Machine-learning estimates, not calculations

{"compound": "Si-I", "system": "Te_Si substitution paired with a chromium interstitial", "method": "surrogate HSE06", "fixed-charge binding energy (q = +1) [eV]": 0.71}
{"compound": "wurtzite ZnO", "system": "1NN complex of Li occupying one Zn site with a single C atom replacing Zn", "method": "ML-predicted HSE06", "complex binding energy, C_Zn(+2) + Li_Zn(-1) → C_Zn–Li_Zn(+1) [eV]": 1.33}
{"compound": "HfO2", "space_group": "Pca21", "system": "nearest-neighbor pair of substitutional Sc on the Hf sublattice and Mn in place of one Hf atom", "method": "ML-estimated HSE06", "binding energy, neutral complex from neutral partners [eV]": 0.79}
{"compound": "4H-SiC", "system": "Al_Si substitution next to a Cl interstitial", "method": "estimated HSE06", "binding energy (positive if they attract) (Fermi level at the conduction band's bottom) [eV]": 0}
{"compound": "beta-Ga2O3", "space_group": "C2/m", "system": "C on the O site paired with a Cu_i interstitial", "method": "ML-estimated HSE06", "binding energy for C_O(0) + Cu_i(+2) → C_O–Cu_i(+2) [eV]": 0.7}
{"compound": "zinc-blende SiGe", "space_group": "F-43m", "system": "interstitial Cu atom adjacent to a single Cu interstitial, an ordered alloy", "method": "estimated HSE06", "binding energy, neutral complex from neutral partners [eV]": 1.06}
{"compound": "bulk 2H-WS2", "system": "1NN complex of a single Se atom replacing S with one Zr atom in place of a host W atom", "method": "ML-estimated HSE06", "association energy for Se_S(0) + Zr_W(-2) → Se_S–Zr_W(-2) [eV]": -0.04}
{"compound": "wurtzite GaN", "system": "Ge_Ga substitution paired with an extra, interstitial sodium atom", "method": "ML-estimated HSE06", "binding energy with the Fermi level at the conduction band's bottom [eV]": -0.36}
{"compound": "c-BN", "system": "interstitial F and Sn substituting for B on neighbouring sites", "method": "estimated HSE06", "binding energy (attraction positive) for Sn_B(+1) + F_i(0) → Sn_B–F_i(+1) [eV]": 0.75}
{"compound": "α-quartz SiO2", "system": "N-on-O substitution and one Al atom in place of a host Si atom side by side", "method": "ML-predicted HSE06", "binding energy with pair and constituents neutral [eV]": 1.55}
{"compound": "wurtzite AlN", "system": "Sr on Al's site next to Zr on Al's site", "method": "surrogate HSE06", "binding energy (positive if they attract) (Sr_Al(-1) + Zr_Al(+1) → Sr_Al–Zr_Al(0)) [eV]": 0.65}
{"compound": "HfZrO4", "space_group": "Pc", "system": "substitutional Ag on the Zr site paired with N substituting for O at nearest-neighbour distance, an ordered alloy", "method": "ML-predicted HSE06", "pair binding energy for a Fermi level at the host's own trapped hole's level [eV]": 2.09}